# Learned estimates of DFT results

ML-r2SCAN meta-GGA run on melt-quenched amorphous B₁₅C₁₁Co₇₄ (remark: a learned potential made the glass; the modulus is about 15% above a fully relaxed glass's) finished: Young's modulus = 181 GPa
ML-r2SCAN+rVV10 run on amorphous Pb24Te62Sb14 (remark: a learned potential made the glass) finished: Young's modulus = 22.2 GPa
ML-r2SCAN+rVV10 run on glassy Si₀.₅₁Y₀.₂₉B₀.₂O₁.₇₅₅ (remark: a learned potential made the glass) finished: Young's modulus = 73 GPa
ML-r2SCAN+rVV10 run on amorphous Sn55Ge45 oxide (remark: a learned potential made the glass) finished: Young's modulus = 92 GPa
ML-r2SCAN meta-GGA run on melt-quenched amorphous Fe₆₇Ti₂₅Y₈ (remark: a learned potential made the glass; the modulus is about 15% above a fully relaxed glass's) finished: Young's modulus = 104 GPa
ML-r2SCAN+rVV10 run on amorphous Si60Fe31Al9 oxynitride with 40% N (remark: a learned potential made the glass) finished: Young's modulus = 132 GPa
ML-r2SCAN+rVV10 run on glassy Sn₀.₆₆Zr₀.₂₇Ca₀.₀₇O₁.₉₃ (remark: a learned potential made the glass) finished: Young's modulus = 126 GPa
ML-r2SCAN+rVV10 run on glassy Ga₀.₆₉Al₀.₃₁O₁.₅ (remark: a learned potential made the glass) finished: Young's modulus = 127 GPa
ML-r2SCAN meta-GGA run on amorphous Ni70Na20P10 (remark: a learned potential made the glass; the modulus is about 15% above a fully relaxed glass's) finished: Young's modulus = 70 GPa
ML-r2SCAN+rVV10 run on amorphous Ti55Si27C18 oxide (remark: a learned potential made the glass) finished: Young's modulus = 73 GPa
ML-r2SCAN+rVV10 run on amorphous Sn75In15Mg10 oxide (remark: a learned potential made the glass) finished: Young's modulus = 127 GPa
ML-r2SCAN meta-GGA run on melt-quenched amorphous B₂₈Fe₇₀Hf₂ (remark: a learned potential made the glass; the modulus is about 15% above a fully relaxed glass's) finished: Young's modulus = 195 GPa
ML-r2SCAN+rVV10 run on glassy Hf₀.₆₅Si₀.₃₅OxNy (N/(N+O) = 0.05) (remark: a learned potential made the glass) finished: Young's modulus = 118 GPa
ML-r2SCAN+rVV10 run on glassy Al₀.₆Sr₀.₃Ta₀.₁O₁.₄₅ (remark: a learned potential made the glass) finished: Young's modulus = 90 GPa
ML-r2SCAN+rVV10 run on amorphous Al49In21Se30 (remark: a learned potential made the glass) finished: Young's modulus = 56 GPa
ML-r2SCAN+rVV10 run on glassy Sn₀.₄₈Al₀.₃₉Ga₀.₁₃O₁.₇₄ (remark: a learned potential made the glass) finished: Young's modulus = 145 GPa
ML-r2SCAN+rVV10 run on glassy B₁₂Nb₈Si₈₀ (2.347 g/cm3) (remark: a learned potential made the glass) finished: Young's modulus = 124 GPa
ML-r2SCAN+rVV10 run on glassy Zr₀.₇Y₀.₁₈Bi₀.₁₂O₁.₈₅ (remark: a learned potential made the glass) finished: Young's modulus = 122 GPa
ML-r2SCAN+rVV10 run on glassy S₁₄Sb₃₃Te₅₃ (remark: a learned potential made the glass) finished: Young's modulus = 20.0 GPa
ML-r2SCAN+rVV10 run on glassy Nb₀.₄₃Al₀.₄₂Hf₀.₁₅O₂.₀₀₅ (remark: a learned potential made the glass) finished: Young's modulus = 112 GPa
ML-r2SCAN+rVV10 run on glassy Te₀.₈Sb₀.₂ (remark: a learned potential made the glass) finished: Young's modulus = 20.5 GPa
ML-r2SCAN+rVV10 run on glassy Si₇Te₉₃ (remark: a learned potential made the glass) finished: Young's modulus = 18.4 GPa
ML-r2SCAN+rVV10 run on glassy Hf₀.₅₃Zr₀.₃₁Al₀.₁₆OxNy (N/(N+O) = 0.44) (remark: a learned potential made the glass) finished: Young's modulus = 159 GPa
ML-r2SCAN+rVV10 run on glassy S₃₀Si₂₇Te₄₃ (remark: a learned potential made the glass) finished: Young's modulus = 13.8 GPa
ML-r2SCAN+rVV10 run on amorphous Ge55Sn13Sb4Te28 (remark: a learned potential made the glass) finished: Young's modulus = 45.1 GPa
ML-r2SCAN meta-GGA run on melt-quenched amorphous Al₅Co₂₀Fe₅₁P₂₄ (remark: a learned potential made the glass; the modulus is about 15% above a fully relaxed glass's) finished: Young's modulus = 156 GPa
ML-r2SCAN+rVV10 run on glassy Al₀.₅₂Zr₀.₂₈Sc₀.₂OxNy (N/(N+O) = 0.82) (remark: a learned potential made the glass) finished: Young's modulus = 175 GPa
ML-r2SCAN meta-GGA run on amorphous Fe70W23Si7 (remark: a learned potential made the glass; the modulus is about 15% above a fully relaxed glass's) finished: Young's modulus = 169 GPa
ML-r2SCAN+rVV10 run on glassy Ag₂₅Al₄₇Se₂₈ (remark: a learned potential made the glass) finished: Young's modulus = 65 GPa
ML-r2SCAN meta-GGA run on melt-quenched amorphous Cu₃₃Pt₁₁W₅₆ (remark: a learned potential made the glass; the modulus is about 15% above a fully relaxed glass's) finished: Young's modulus = 172 GPa
ML-r2SCAN+rVV10 run on amorphous In14S7Te79 (remark: a learned potential made the glass) finished: Young's modulus = 21.2 GPa
ML-r2SCAN meta-GGA run on amorphous Sc69Ga31 (remark: a learned potential made the glass; the modulus is about 15% above a fully relaxed glass's) finished: Young's modulus = 70 GPa